## ordered Cs₀.₈Na₁.₂HgPbF₈ [Fmm2]
ML-r2SCAN+rVV10 results
remark: without LO-TO splitting
maximum zone-center phonon frequency (no LO-TO splitting): 533 1/cm

## Ca₂MnSi₂ [C2/m]
ML-r2SCAN meta-GGA results
predicted energy gap: 0.0 eV